Estimated by a model fitted to DFT

Calculations on the cobalt–fluorine complex (Co(i)–F(O)) in rhombohedral LaAlO3 (R-3c, no. 167) with estimated HSE06 yield a pairing energy (positive = bound) for F(O)^1+ + Co(i)^3+ ⇌ (F(O)-Co(i))^4+ of -0.41 eV. With ML-HSE06, we obtain for In on Ge's site next to interstitial Mn in zinc-blende SiGe (F-43m) (an ordered alloy) a pairing energy (positive = bound) for In(Ge)^1- + Mn(i)^1+ ⇌ (In(Ge)-Mn(i))^0 of 0.61 eV. With ML-HSE06, we obtain for the carbon–vacancy complex (C(i)–V(In)) in zinc-blende InP a pairing energy (positive = bound) for V(In)^1- + C(i)^1+ ⇌ (V(In)-C(i))^0 of 3.22 eV. With estimated HSE06, we obtain for the fluorine–silver complex (F(i)–Ag(Ge)) in alpha-Ge a pairing energy (positive = bound) for EF at the VBM of 0.62 eV. Calculations on the beryllium–hafnium complex (Be(i)–Hf(Si)) in alpha-quartz SiO2 with estimated HSE06 yield a pairing energy (positive = bound) for Hf(Si)^1- + Be(i)^0 ⇌ (Hf(Si)-Be(i))^1- of 0.63 eV. Calculations on the beryllium–oxygen complex (Be(i)–O(C)) in cubic diamond (C) with surrogate HSE06 yield a pairing energy (positive = bound) for O(C)^1- + Be(i)^0 ⇌ (O(C)-Be(i))^1- of 4.25 eV. Calculations on the lithium–indium complex (Li(Ga)–In(Ga)) in monoclinic Ga2O3 with ML-HSE06 yield a pairing energy (positive = bound) for In(Ga)^0 + Li(Ga)^1+ ⇌ (In(Ga)-Li(Ga))^1+ of 0.09 eV. Calculations on Sr on Ga's site next to interstitial C in zinc-blende GaP (F-43m) with estimated HSE06 yield a pairing energy (positive = bound) for Sr(Ga)^0 + C(i)^1+ ⇌ (Sr(Ga)-C(i))^1+ of 1.24 eV. Calculations on the vacancy–arsenic complex (V(Zn)–As(S)) in zinc-blende ZnS (F-43m, no. 216) with ML-estimated HSE06 yield a pairing energy (positive = bound) for As(S)^1- + V(Zn)^2- ⇌ (As(S)-V(Zn))^3- of -1.07 eV. With estimated HSE06, we obtain for the scandium–cobalt complex (Sc(Si)–Co(C)) in 4H-SiC a pairing energy (positive = bound) for neutral pair from neutral constituents of 1.93 eV. Calculations on B on Si's site next to Pd on Si's site in diamond cubic Si (Fd-3m) with ML-predicted HSE06 yield a pairing energy (positive = bound) for B(Si)^1- + Pd(Si)^2+ ⇌ (B(Si)-Pd(Si))^1+ of 0.71 eV. With surrogate HSE06, we obtain for the nitrogen–copper complex (N(O)–Cu(Zr)) in zircon-type ZrSiO4 a pairing energy (positive = bound) for Cu(Zr)^0 + N(O)^4+ ⇌ (Cu(Zr)-N(O))^4+ of 3.88 eV. Calculations on the sodium–beryllium complex (Na(Zn)–Be(In)) in monoclinic InGaZnO4 (P2/m, no. 10) (chemically ordered alloy) with surrogate HSE06 yield a pairing energy (positive = bound) for Be(In)^1- + Na(Zn)^1- ⇌ (Be(In)-Na(Zn))^2- of -0.07 eV. With ML-estimated HSE06, we obtain for interstitial Co next to interstitial Fe in wurtzite ZnO (P63mc) a pairing energy (positive = bound) for Co(i)^1+ + Fe(i)^0 ⇌ (Co(i)-Fe(i))^1+ of 0.15 eV. Calculations on the oxygen–fluorine complex (O(Zr)–F(O)) in monoclinic ZrO2 with ML-HSE06 yield a pairing energy (positive = bound) for F(O)^1+ + O(Zr)^4- ⇌ (F(O)-O(Zr))^3- of 1.7 eV. Calculations on C on B's site next to In on B's site in BN (F-43m) with surrogate HSE06 yield a pairing energy (positive = bound) for neutral pair from neutral constituents of 0.48 eV. Calculations on Br on As's site next to Si on In's site in CuAu-I ordered InGaAs2 (P-4m2) (an ordered alloy) with ML-predicted HSE06 yield a pairing energy (positive = bound) for neutral pair from neutral constituents of -0.34 eV. With surrogate HSE06, we obtain for the iodine–silver complex (I(O)–Ag(Hf)) in monoclinic HfO2 a pairing energy (positive = bound) for Ag(Hf)^3- + I(O)^1- ⇌ (Ag(Hf)-I(O))^4- of 1.02 eV. With surrogate HSE06, we obtain for the yttrium–strontium complex (Y(Ti)–Sr(Ti)) in anatase TiO2 (I4_1/amd, no. 141) a pairing energy (positive = bound) for EF at the CBM of -0.2 eV. Calculations on the lithium–hydrogen complex (Li(i)–H(i)) in B1 MgO with ML-predicted HSE06 yield a pairing energy (positive = bound) for EF at the CBM of 0.89 eV. With estimated HSE06, we obtain for the hydrogen–germanium complex (H(i)–Ge(W)) in 2H-WS2 a pairing energy (positive = bound) for Ge(W)^2- + H(i)^1+ ⇌ (Ge(W)-H(i))^1- of 1.71 eV. With surrogate HSE06, we obtain for Na on Sn's site next to Si on Sn's site in alpha-SnO (P4/nmm) a pairing energy (positive = bound) for Na(Sn)^1- + Si(Sn)^0 ⇌ (Na(Sn)-Si(Sn))^1- of 0.2 eV. Calculations on the tantalum–silicon complex (Ta(Ga)–Si(Ga)) in zinc-blende GaAs with ML-HSE06 yield a pairing energy (positive = bound) for Si(Ga)^1+ + Ta(Ga)^1+ ⇌ (Si(Ga)-Ta(Ga))^2+ of -0.24 eV. Calculations on the potassium–strontium complex (K(i)–Sr(Si)) in beta-Si3N4 (P6_3/m, no. 176) with ML-predicted HSE06 yield a pairing energy (positive = bound) for EF at midgap of 1.74 eV.